Machine-learning estimates, not calculations

| crystal | theory | interface separation energy [J m⁻²] |
|---|---|---|
| Fm-3m Pd(111) covered by Im-3m Nb(100) | surrogate r2SCAN+rVV10 | 4.79 |